Machine-learning estimates, not calculations

When Cmce FeSi2(110) on P-3m1 La2O2Se(01-11) is calculated with estimated r2SCAN+rVV10, the interfacial work of separation is 1 J m-2.
When rock-salt NdS(100) on top of TaN(10-10) (P-6m2) is calculated with estimated r2SCAN+rVV10, the interfacial work of separation is 1.8 J m-2.
We ran estimated r2SCAN+rVV10 on trigonal Co2AlSi2(01-11) on top of fluorite ThO2(110) (remark: this method failed a lab check: work of separation) and found that its interfacial work of separation is 1.2 J m-2.
We ran estimated r2SCAN+rVV10 on hexagonal Zr(0001) on top of cubic VH2(110) and found that its interfacial work of separation is 3.4 J m-2.
When hexagonal VB2(10-12) on top of tetragonal YB4(100) is calculated with estimated r2SCAN+rVV10, the interfacial work of separation is 2.7 J m-2.
When 1:2 ordered perovskite Ba3MgNb2O9(10-12) on top of monoclinic Ba2ZnO3(010) is calculated with estimated r2SCAN+rVV10, the interfacial work of separation is 0.7 J m-2.
When Fm-3m Ir2P(110) on P4/mmm CoPt(001) is calculated with estimated r2SCAN+rVV10, the interfacial work of separation is 4.5 J m-2.
We ran estimated r2SCAN+rVV10 on cubic Ba2MgWO6(110) on top of half-Heusler LiZnN(110) and found that its interfacial work of separation is 1.1 J m-2.
When fcc Ni(100) on top of rhombohedral RbHoO2(0001) is calculated with estimated r2SCAN+rVV10 (remark: this method failed a lab check: work of separation), the interfacial work of separation is 0.5 J m-2.
We ran estimated r2SCAN+rVV10 on CsCl-type NdZn(110) on top of wolframite InNbO4(110) (remark: this method failed a lab check: work of separation) and found that its interfacial work of separation is 2.4 J m-2.
When orthorhombic KO(110) on top of rhombohedral Y6WO12(01-12) is calculated with estimated r2SCAN+rVV10, the interfacial work of separation is 1.3 J m-2.
When cubic SrF2(111) on top of cubic Cs2PtCl6(111) is calculated with estimated r2SCAN+rVV10, the interfacial work of separation is 0.3 J m-2.
We ran estimated r2SCAN+rVV10 on MoSi2-type TaNi2(112) on top of pyroxene-type BiGaO3(100) (remark: this method failed a lab check: work of separation) and found that its interfacial work of separation is 2.7 J m-2.
We ran estimated r2SCAN+rVV10 on orthorhombic CaH2(011) on top of trigonal Sm2O2Se(01-11) and found that its interfacial work of separation is 1 J m-2.
We ran estimated r2SCAN+rVV10 on Fdd2 Sr3P4(100) on R-3m CdCN2(01-12) and found that its interfacial work of separation is 0.7 J m-2.
When orthorhombic BaBr2(001) on top of cubic ZrO2(111) is calculated with estimated r2SCAN+rVV10, the interfacial work of separation is 0.5 J m-2.